{"formula": "Ge₃Cr₂O₉", "sg": "P6₃/m, no. 176", "xc": "ML-r2SCAN, without spin-orbit coupling, averaged at 300 K, over all directions", "average hole effective mass [m_0]": 13}
{"formula": "U₄GeSe₃", "sg": "I4/mmm, no. 139", "xc": "ML-r2SCAN+rVV10", "plasma energy [eV]": 2.4}
{"formula": "Ca₂SiSe₄(111) surface", "sg": "Pbam, no. 55", "xc": "ML-r2SCAN+rVV10", "IP [eV]": 4.9}
{"formula": "Nb₂RaO₆(201) surface", "sg": "Pmma, no. 51", "xc": "ML-DFT-r2SCAN", "surface energy per unit area [J/m^2]": 0.8}
{"formula": "Cu₂LiPS₄", "sg": "I4̄2m, no. 121", "xc": "ML-DFT-r2SCAN", "isotopically pure average lattice thermal conductivity at room temperature (r2SCAN, BTE) [W/m-K]": 5}
{"formula": "Mo₂ThLa₃", "sg": "P4/mmm, no. 123", "xc": "ML-DFT-r2SCAN", "heat of formation [eV atom⁻¹]": 0.2}
{"formula": "Al₃IrS₆", "sg": "Pcca, no. 54", "case": "neutral vacant aluminum site, Al-rich", "xc": "ML-DFT-r2SCAN", "defect formation energy [eV]": 4.7}
{"formula": "As₂Te₃(201)/SiGe(110) stack", "xc": "ML-r2SCAN+rVV10 with HSE06 band edges", "valence band discontinuity ΔEv (positive if higher in As₂Te₃) [eV]": -0.2}
{"formula": "amorphous As13Ge5Te37Se45", "xc": "ML-r2SCAN+D3", "remark": "a learned potential made the glass", "formation energy per atom (ΔEf) [eV atom⁻¹]": 0.0}
{"formula": "amorphous Ti82Ta18 oxide", "xc": "ML-DFT-r2SCAN", "remark": "a learned potential made the glass", "static dielectric constant": 29}
{"formula": "crystalline VN on amorphous ZrO2 with 7 O/nm² between them", "xc": "ML-DFT-r2SCAN", "remark": "a learned potential made the glass; this method failed a lab check", "effective metal work function [eV]": 4.8}
{"formula": "non-crystalline Ca₀.₅₁Se₀.₄₉", "xc": "ML-DFT-r2SCAN", "remark": "a learned potential made the glass", "static dielectric constant": 14}